Estimates for ideal, clean interfaces

BaSiN2(010) [Cmce] covered by RbLaO2(10-14) [R-3m]
functional: ML-estimated r2SCAN+rVV10
W_sep: 0.5 J/m^2

P21/c La2Si2O7(001) on Pnnm CaCl2(110)
functional: ML-estimated r2SCAN+rVV10
W_sep: 1.1 J/m^2

R-3m RbTmS2(10-11) on P63/mmc BaAgSb(10-12)
functional: ML-estimated r2SCAN+rVV10
W_sep: 0.7 J/m^2

SrMg2As2(0001) [P-3m1] covered by VNi3(112) [I4/mmm]
functional: ML-estimated r2SCAN+rVV10
remark: this method failed a lab check: work of separation
W_sep: 1.8 J/m^2